Within ML-r²SCAN+rVV10, 85.1ZnO·5.7Ta₂O₅·5.2Al₂O₃·4Sc₂O₃ glass (remark: a learned potential made the glass) is found to have a cation coordination number (mean) of 4.5.

Within ML-r²SCAN, PbNbOsB (space group C2) is found to have a product of resistivity and electron mean free path along the most favourable axis of 24 ×10⁻¹⁶ Ω m².

Within ML-r²SCAN, In₃GaSe₄ (space group P3m1) (absolute temperature 300 K) is found to have a four-phonon scattering as a percentage of all scattering of heat-carrying phonons of 14.

TiSnIrO₆ (space group P2₁2₁2₁) was studied in ML-r²SCAN+U shifted to the HSE06 gap, where its Δn(λ → ∞) equals 0.4.

Ca₂PtSb₂ (space group C2/m) was studied in ML-r²SCAN, where its dip reflectance equals 39 %.

Within ML-r²SCAN, Ta₂W₂Al (space group C2/m) (remark: probably metallic, and in good metals electrons carry most of the heat) is found to have a minimum lattice thermal conductivity κ_min of 0.8 W m⁻¹ K⁻¹.

Within ML-r²SCAN, LuF3 (space group Pnma) (at 300 K) is found to have a median mean free path of heat-carrying phonons of 20 nm.

Within ML-r²SCAN, Sc₃Cu₂Ag₃Ir₄ (space group Imm2) is found to have an unscreened Drude plasma energy of 3.5 eV.